Estimates from a network trained on simulations:

Crystal, Space group, Method, ε_∞
cubic Ag3PSe4, "P-43n, #218", ML-DFT-HSE06, 7.31
rhombohedral AgMoO6P, "R-3m, #166", ML-DFT-r2SCAN, 4.49